Machine-learning estimates, not calculations

With estimated r2SCAN+rVV10, we obtain for the Pt₂Si(101)/Zr₂Ni(110) interface a separation work of 4.12 J m⁻².
Calculations on the Mo(100)/Y₂Si₂O₇(110) interface with estimated r2SCAN+rVV10 (remark: this method failed a lab check: work of separation) yield a separation work of 1.69 J m⁻².
With estimated r2SCAN+rVV10, we obtain for the Al(100)/YPO₄(110) interface (remark: this method failed a lab check: work of separation) a separation work of 0.58 J m⁻².
With estimated r2SCAN+rVV10, we obtain for the ThNi₂(101̄0)/Nb₃Au(111) interface a separation work of 4.88 J m⁻².